Estimates, from a fitted model

For each compound: ML-estimated nanoindentation hardness [HV]; ML-estimated mean atomic volume [Å³]
YTe12: 104, 34
Ag5Sb2: 172, 19.5
BNiMo: 1531, 10.3
Cs2.7K0.3SbS4: 94, 36
Zr1.9Nb0.1AlC: 546, 16.9
PbTcTb: 316, 22
cubic chromium disulfide (Pa-3): 737, 16.3
V2Mg0.95Y0.05C: 757, 12.9
tetragonal V5GeB2 (I4/mcm): 1796, 11.6
lead(IV) bromide: 42.8, 36
SnBe13: 1208, 9.2
Pb0.94Fe0.07Nb1.93Ti0.06Ta0.01O6: 467, 13.5
InIrNiZr: 682, 16.3
PtNi2Se4: 249, 17.7
SnH4Se2O10: 200, 11.7
WB3.8Si0.4: 3140, 8.6
ZnVK2HS4: 222, 23
cobalt tetraboride: 2188, 7.3
Nb0.9Rh0.1: 414, 17.5
selenium tetrafluoride: 109, 15.7
InSO4Br (C2/m): 234, 16.5
Tm0.06Gd0.94Rh2: 458, 17.6
Ta0.9Co0.1: 642, 17.4
CsSe: 64, 44